Estimated by a model fitted to DFT

| Formula | Method | Remark | Work of separation [J/m²] |
|---|---|---|---|
| Cu (111)/AgTaF6 (001) interface | ML-predicted r2SCAN+rVV10 | this method failed a lab check: work of separation | 0.9 |
| Pd3S (111)/TiC (100) interface | ML-predicted r2SCAN+rVV10 | - | 2.4 |